Surrogate-model predictions

| crystal | functional | remark | ideal work of separation [J/m^2] |
|---|---|---|---|
| film of SrPd2(100) on Co2MnGe(110) | ML-r2SCAN+rVV10 | - | 2.7 |
| Fm-3m TaN(100) on F-43m HfPdSn(100) | ML-r2SCAN+rVV10 | this method failed a lab check: work of separation | 2.05 |
| film of Zr9S2(001) on Sc2O3(100) | ML-r2SCAN+rVV10 | this method failed a lab check: work of separation | 2.09 |
| V(110) on Ta-ended Ta2B(001) (CuAl2 structure) | ML-r2SCAN+rVV10 | this method has passed no lab check, and failed one on pairs that react | 5.01 |
| film of AgI(110) on WSe2(0001) | ML-r2SCAN+rVV10 | - | 0.23 |
| film of Ta5Si3(101) on TbMg(110) | ML-r2SCAN+rVV10 | - | 2.67 |
| film of YB6(111) on Al(111) | ML-r2SCAN+rVV10 | - | 1.75 |
| Ag(001) on a MgWO4(−111) substrate | ML-r2SCAN+rVV10 | this method failed a lab check: a work of adhesion's change between two substrates | 0.58 |